Surrogate-model predictions

ML-HSE06 gives Lu on Si's site next to Mo on Si's site in Si2N2O (space group Cmc21) a binding energy (positive if they attract) (Lu_Si(-1) + Mo_Si(+1) → Lu_Si–Mo_Si(0)) of 0.99 eV.
ML-estimated HSE06 gives a defect pair of antimony incorporated on the silicon sublattice and fluorine in an interstitial position in low quartz (SiO2) (remark: shallow levels aren't counted) a transition level above valence band (0/-2) of 5.91 eV.
ML-estimated HSE06 predicts that a defect pair of germanium incorporated on the aluminum sublattice and chromium in an interstitial position in AlN (remark: shallow levels aren't counted) has a transition level below conduction band (+3/+2) of 4.38 eV.
ML-predicted HSE06 gives a defect pair of manganese incorporated on the aluminum sublattice and selenium incorporated on the oxygen sublattice in theta-Al2O3 (remark: shallow levels aren't counted) a transition level above valence band (+3/+2) of 0.22 eV.